intermetallic Pt$_2$Ag$_5$ [C2/m], neutral silver vacancy, Ag-rich limit
functional: ML-DFT-r2SCAN
defect formation enthalpy ΔH$_f$: 0.89 eV

Cs3FeF6 [Fm-3m], neutral Fe vacancy, Fe-rich
functional: ML-r2SCAN+U
defect formation enthalpy ΔH$_f$: 10.71 eV

YGa3N4 [Cm], neutral Ga vacancy, Ga-rich
functional: ML-DFT-r2SCAN
defect formation enthalpy ΔH$_f$: 5.46 eV

InAl$_7$N$_8$ (indium aluminum nitride) [Cm], neutral aluminum vacancy, Al-rich limit
functional: ML-DFT-r2SCAN
defect formation enthalpy ΔH$_f$: 9.30 eV